ML-HSE predicts that ZnGa$_2$Te$_4$ (I$\bar{4}$) (remark: without LO-TO splitting) has a highest phonon wavenumber at q = 0 (without LO–TO splitting) of 219 1/cm.
ML-r²SCAN+rVV10 predicts that K$_3$In$_2$Br$_9$(0001) surface (P6$_3$/mmc) (from the bulk band edges) has a VBM depth below vacuum of 6.8 eV.
ML-r²SCAN gives CeNi$_6$Ag$_3$Pt$_{26}$ (R$\bar{3}$m) a ΔH$_f$ of -0.2 eV atom⁻¹.
ML-r²SCAN+U predicts that BiCr$_2$AsO$_8$ (Cmmm) has a bulk modulus K of 210 GPa.